Estimates, from a fitted model

ML-estimated lattice contribution to the thermal conductivity [W/(m K)]
Cd<sub>2</sub>CuGa 1.5
Cd<sub>3</sub>P<sub>3</sub>Sm 2.7
GeBiTe3 0.73
Cu<sub>0.01</sub>Bi<sub>1.5</sub>In<sub>0.5</sub>Te<sub>2</sub>S 0.56
KSrSb 1.2
TaCoPb 6.7
Fe<sub>2</sub>PbY<sub>2</sub> 4.1
CuBSeO (P4/nmm) 3.4
As<sub>2</sub>MgNi<sub>2</sub>Ti 3.8
P<sub>2</sub>RbRh<sub>2</sub> 5.9
Cs1.5K0.5VAgSe4 0.50
As<sub>2</sub>TeV 4.9
AgNdTe<sub>2</sub> 0.80
HoSiTe<sub>3</sub> (R-3, no. 148) 1.7
Al<sub>6</sub>Ba<sub>5</sub>In<sub>2</sub> (Pbam, no. 55) 1.6
ErSbTi 5.8
Cu<sub>2</sub>Ga<sub>0.02</sub>Ge<sub>0.98</sub>Se<sub>3</sub> 2.4
FePPb 4.2
Bi<sub>2</sub>SrZn 1.2
As<sub>2</sub>CeLi<sub>2</sub> 3.1
Ca<sub>3</sub>MgP<sub>3</sub>SbZn<sub>2</sub> 2.3
Ge<sub>2</sub>O<sub>7</sub>S<sub>3</sub>Ti 3.3
CoPdSn<sub>6</sub> 1.5
Ca<sub>3</sub>GaSb<sub>3</sub> 1.3
AlSnTe<sub>3</sub> 1.0
Cr2TeS 3.8
Ba(HgSb)2 (P-3m1) 0.9
RuSi<sub>0.23</sub>Sb<sub>2</sub>Te<sub>0.77</sub> 1.6
MnAs<sub>0.02</sub>P<sub>0.98</sub>S<sub>3</sub> (C2/m, no. 12) 2.9
LaBe3P3 7.6
Ba<sub>2</sub>Cd<sub>4</sub>Ho<sub>3</sub>Sb<sub>7</sub> 1.0
Cr3P3WSe2S12 4.0